Approximate values: calculated results with some random noise added.

Based on approximate HSE06, the energy relative to the main interface site (in place of As, in the interior of AlAs) for Te_As at the AlAs/GaAs(001) interface (1.56×10¹⁴ atoms/cm²) is estimated at 0.0 eV.
For MoSSe monolayer (S side down) in contact with ZrSiSe, the unrelaxed work of separation at the approximate r2SCAN+rVV10 level of theory is about 0.30 J/m².
The approximate HSE06 data give the metastable transition level below conduction band (+4/+3) for the S–Cl complex (S_O–Cl_O) in β-gallium sesquioxide (C2/m) as about 3.85 eV.
The table lists the approximate r²SCAN unrelaxed work of separation for the amorphous HfSiO4–crystalline Nb interface, with 7 O/nm² at the interface (remark: a learned potential made the glass) as 0.76 J/m².
Question: For Se on P's site next to a vacancy of P in zinc-blende InP (F-43m), what is the binding energy (positive if they attract) (Se_P(+1) + v_P(+1) → Se_P–v_P(+2)) in approximate HSE06? Answer: about -0.03 eV.
